Calculated results with some random noise added

4H-silicon carbide, complex formed by a vanadium dopant on a silicon site and a fluorine dopant on a carbon site / approximate DFT-HSE06 (remark: F_C–vanadium_Si(+4) may not be converged) / pairing energy (EF at the VBM, energy released on pairing): -0.31 eV
wurtzite GaN in P63mc, P substituting for N beside Ge replacing a Ga atom / approximate HSE06 / binding energy for all-neutral constituents: -0.16 eV
monoclinic ZrO2 in P21/c, F on O's site next to N on O's site / approximate HSE06 / reaction energy gain for F_O(+1) + N_O(-1) → F_O–N_O(0): -0.03 eV
sapphire (Al2O3), interstitial O paired with interstitial O / approximate HSE06 / pair binding energy (O_i(-2) + O_i(0) → O_i–O_i(-2)): 0.82 eV
polar orthorhombic HfO2, nearest-neighbor pair of an oxygen vacancy and a zirconium atom occupying a hafnium site / approximate HSE06 / association energy for Zr_Hf(0) + v_O(0) → Zr_Hf–v_O(0): -0.35 eV